A machine-learned model estimated all of the following values to approximate the stated functional; they are not calculations or measurements. Some random noise has been added.

Our estimated r2SCAN estimate of the relaxed film-substrate work of separation for the Co(0001)/fluorite-type CaF2(111) interface with O impurities at 9.2e14 cm⁻² (remark: not checked against measurements) is 0.1 J/m².
Estimated r2SCAN+rVV10 puts the work of separation (relaxed, with the impurity staying on whichever surface gives the lower energy) for the Rh(111)-on-lithium niobate-type LiTaO3(10-10) interface carrying 0.25 ML of Mg (remark: this method failed a lab check: a work of adhesion's change between two substrates) at 2.0 J/m2.
System: Al(001) on Ti-ended TiB2(0001) (aluminium diboride structure) with 9.5e14 H atoms per square centimetre trapped beneath the film (remark: not checked against measurements); functional: estimated r2SCAN; work of separation after relaxation: 1.81 J/m².
At the estimated r2SCAN level, the work of adhesion (energy per area to part the interface into relaxed surfaces, leaving the impurity where the energy is lower) for an interface holding 1.0e15 atoms/cm² of B between Au(111) and rhombohedral trifluoride-type AlF3(01-12) (remark: not checked against measurements) is 0.33 J/m2.
For the relaxed work of separation (cost per unit area of detaching the film, with the impurity on the more favourable face) of Ag(111) bonded to YF3(001) (β-YF3 structure) with S at 3.4 atoms per nm² in between (remark: this method failed a lab check: a work of adhesion's change between two substrates), estimated r2SCAN+rVV10 yields 0.8 J/m².
As for the Bi(0001)/rutile-type SiO2(110) interface after the addition of 13.5 Ti atoms per square nanometre (remark: this method failed a lab check: a work of adhesion's change between two substrates), the work of separation (relaxed, with the impurity staying on whichever surface gives the lower energy) with estimated r2SCAN+rVV10 comes out at 1.3 J/m2.
If estimated r2SCAN+rVV10 is used for Cd(0001) on V-ended cubic perovskite-type SrVO3(001) with 1.3e15 atoms/cm² of C trapped beneath the film (remark: this method has passed no lab check, and failed one on pairs that react), the resulting relaxed work of separation is 0.6 J/m².
Note that the estimated r2SCAN interfacial work of separation (both surfaces relaxed, impurity retained by the one that binds it more strongly) for the In(101)/TeO2(101) (paratellurite structure) boundary decorated with B at 9.3 atoms per nm² (remark: not checked against measurements) is about 0.41 J/m2.
